Estimates, from a fitted model

# ML-estimated average volume per atom [Å³ per atom]; ML-estimated Debye temperature [K]; ML-estimated thermal conductivity [W/(m K)]
K3Cr5Ag2P6S25, 22.3, 252, 1.03
SrSiRu, 23.3, 256, 19.1
YFe2Ir20, 14.64, 351, 28.8
KTlI2, 41.3, 108, 0.461
KGaGe2O6, 13.20, 449, 3.91
Na5As(S2Br)2, 24.4, 228, 0.81
Gd5Mg5Al12Fe4Sn6, 19.59, 327, 2.81
Er3Ni6Sn5, 18.19, 277, 21.4